{"formula": "Ba3Fe2O3S4", "sg": "P63", "xc": "ML-r²SCAN", "mean phonon frequency [cm-1]": 223}
{"formula": "KMo8Te8Yb8Cl31", "sg": "No. 1", "xc": "ML-DD-r2SCANH with spin-orbit coupling", "excess of the least direct gap over the band gap by DD-r2SCANH [eV]": 0.002}